Estimates, from a fitted model

Each compound, then its ML-estimated energy gap [eV]
Ta₂VSe₄, 0.23
BaAgAs₀.₉₇P₀.₀₃, 0.72
Cr3P3W5O22, 1.73
Na2SnI3F3, 2.19
Zn₀.₉₄Fe₀.₀₁Cr₀.₀₁₅V₀.₀₃₅O, 3.27
Co₀.₆Al₀.₄Te₁.₈₈, 0.33
Na₄Y₂S₅, 3.31
tetragonal K₂.₈₈Rb₀.₁₂AgSn₃Se₈ (P4/nbm), 1.81
SiTe₁.₈₄Se₀.₁₆, 1.34
SrLu₁.₂Y₀.₈O₄, 5.45
CdZrN2, 2.22
Zn0.9Ni0.1S, 2.79
Sr2CeCdGe2S8, 2.42
Cu₂Sn₀.₄₅Si₀.₅₅S₃, 1.58
K₆Ta₀.₅₇Nb₃.₄₃S₂₅, 1.95
Cs₂TiAg₂O₄, 3.00